Surrogate-model predictions

monoclinic ZrO2 in P21/c, first-neighbour pair formed by Ba occupying one Zr site and one Ti atom in place of a host Zr atom; ML-predicted HSE06 (remark: shallow levels aren't counted); -2/-3 level below the conduction band minimum 0.83 eV
alpha-quartz SiO2, 1NN complex of the S_O substitutional defect with I occupying one O site; ML-predicted HSE06 (remark: shallow levels aren't counted); E_C − ε(0/-1) 0.18 eV
monoclinic HfO2 in P21/c, As_O-Sc_Hf pair; surrogate HSE06 (remark: shallow levels aren't counted); 0/-2 thermodynamic level below the CBM 2.91 eV
wurtzite GaN in P63mc, Re_Ga substitution next to an iron atom at an interstitial site; estimated HSE06 (remark: shallow levels aren't counted); energy of the +3/+2 transition below the conduction band bottom 2.57 eV
HfZrO4 in Pc, Ag at a Hf site next to a missing O atom, an ordered alloy; ML-estimated HSE06 (remark: shallow levels aren't counted); ε(-3/-4) measured down from the conduction band edge 0.08 eV